ML-r2SCAN+rVV10 gives CoGa$_3$B$_4$O$_{12}$ [#155] a shear modulus of elasticity of 113 GPa.
ML-r2SCAN+rVV10 with HSE06 band edges gives WSi$_2$N$_4$ monolayer/ruthenium (10-10) (remark: this method failed a lab check) an n-SBH of 0.64 eV.
ML-r2SCAN+rVV10 with HSE06 band edges gives a Se-on-In antisite in In$_3$ScLa$_2$Se$_9$ [#218] (remark: further charges may be stable) a donor level (1+/0) above E$_v$ of 0.82 eV.
ML-r2SCAN and r2SCAN+rVV10 predicts that RbAsSe$_2$ [#9] has an ion-clamped dielectric constant of 4.89.
ML-DFT (r2SCAN) predicts that a-Si–La–Sr–O–N (22.5 at.% Si, 10 at.% La, 9.2 at.% Sr, 36.8 at.% O and 21.6 at.% N) (remark: a learned potential made the glass) has an estimated band gap including tail states of 3.07 eV.
ML-HSE06+SOC gives the interface of In$_x$Al$_{1-x}$As (x = 0.5) with In$_{0.125}$Al$_{0.875}$As$_{0.4375}$Sb$_{0.5625}$ grown on InP(001) (remark: this method failed a lab check) a conduction band offset E$_c$(second layer) − E$_c$(first layer) of 0.44 eV.
ML-r2SCAN+rVV10 with HSE06 band edges predicts that P-6m2 TaN(11-20) on F-43m InSb(110), fit 2 (remark: this method failed a lab check) has an n-SBH of -0.20 eV.
ML-r2SCAN+rVV10 predicts that cubic sodium selenide (111) grown on trigonal silica (10-11), lattice match 2 (remark: this method failed a lab check) has a work of interfacial separation of 1.23 J/m^2.
ML-r2SCAN+rVV10 with HSE06 band edges gives a PbFCl-type NdSF (001)/tetragonal zirconia (001) stack (remark: 4f levels left out) a valence band offset E$_v$(film) − E$_v$(substrate) of 2.06 eV.
ML-r2SCAN+rVV10 with HSE06 band edges predicts that a rock-salt nickel oxide (100)/cubic yttrium nitride (100) stack has a valence band offset E$_v$(film) − E$_v$(substrate) of -1.26 eV.
ML-DFT (r2SCAN) predicts that amorphous Ge63Ca28Nb9 oxide (remark: a learned potential made the glass) has a total dielectric constant (electronic + ionic) of 10.0.
ML-r2SCAN+rVV10 predicts that TaNi$_2$Se$_3$ (2L) (remark: this method failed a lab check) has an interlayer separation energy of 0.343 J/m^2.